crystal	space group	system	functional	remark	result
Cu2LiRbCl4	I222	-	ML-HSE06 hybrid DFT	-	estimated band-gap energy 3.85 eV
KV2Ag3H2O8	C2/c	-	ML-r2SCAN meta-GGA	without LO-TO splitting	top zone-centre optical mode 2759 cm⁻¹
VCu3SeS3	P-1	(100) surface, from the bulk band edges	ML-HSE06 hybrid DFT	-	valence band maximum below the vacuum level 5.26 eV
pentatantalum trisilicide (Ta5Si3)	I4/mcm	Ta vacancy migration, path: the easiest	ML-r2SCAN on a learned potential's paths	-	migration energy ΔEm 1.91 eV
CdZn3Te4	Pmn21	Te on Cd's site	ML-DD-RSH-CAM	further charges may be stable	(0/+1) charge transition level above the VBM 0.54 eV
AuBr(001) [P4_2/ncm] on top of Ca3SnO(110) [Pm-3m]	-	-	ML-r2SCAN+rVV10 with HSE06 band edges	-	VBO (AuBr relative to Ca3SnO) -1.71 eV
AuAg5CuMg5	P4/mmm	(103) surface	ML-r2SCAN meta-GGA	-	WF 4.07 eV
WNi2Fe3Mn6O15	P2_1	-	ML-r2SCAN+U and HSE06	-	high-frequency dielectric constant 4.84
BaSnF6(01-12) [R-3] on top of Ge(110) [Fd-3m], fit 2	-	-	ML-r2SCAN+rVV10 with HSE06 band edges	-	VBO (BaSnF6 relative to Ge) -6.66 eV
Sn2Al3AuLa3	P-62m	(10-11) surface	an ML model of the study of adsorption in HSE06 (starting from r2SCAN+rVV10's structures)	-	ΔE_ads(CO) at the HSE06 level -1.22 eV
AlGaN2(10-10)–ErSb interface	-	-	ML-r2SCAN with HSE06 band edges	this method failed a lab check; 4f levels left out	n-type Schottky barrier height 1.72 eV
CoIrAu6	Pn-3	-	ML-r2SCAN meta-GGA	-	bulk modulus K 168 GPa
non-crystalline Si0.63Ge0.37O0.858N0.761	-	-	ML-r2SCAN with HSE06's shift	a learned potential made the glass; this method failed a lab check	estimated Tauc bandgap Eg 4.21 eV
non-crystalline Nb29Ge11Se60	-	-	ML-r2SCAN+rVV10	a learned potential made the glass	ρ 5.02 g/cm^3
Sr3Ga4O9	P-1	-	ML-r2SCAN+rVV10	-	electron effective mass 0.39 m₀
Mo2PrKO8	Cmc2_1	-	ML-r2SCAN meta-GGA	-	electronic contribution to the dielectric constant from r2SCAN 3.40